Crystal & Functional & Remark & Valence band offset E$_{v}$(first layer) − E$_{v}$(second layer) [eV] \\
\hline
In0.3125Al0.6875As0.4375Sb0.5625/ZnTe on GaSb(001) & ML-HSE06 with spin–orbit coupling & this method failed a lab check & 0.25 \\